| crystal | method | remark | zero-frequency dielectric constant |
|---|---|---|---|
| melt-quenched amorphous 75WO<sub>3</sub>–25GeO<sub>2</sub> (mol%) | ML-DFT-r2SCAN | a learned potential made the glass | 9.4 |
| amorphous Hf29Nb27Zr24Al20 oxide | ML-DFT-r2SCAN | a learned potential made the glass | 19.0 |
| melt-quenched amorphous Si<sub>28</sub>As<sub>12</sub>Se<sub>60</sub> | ML-DFT-r2SCAN | a learned potential made the glass | 6.56 |
| melt-quenched amorphous Ge<sub>31</sub>As<sub>6</sub>Se<sub>49</sub>Te<sub>14</sub> | ML-DFT-r2SCAN | a learned potential made the glass | 12.1 |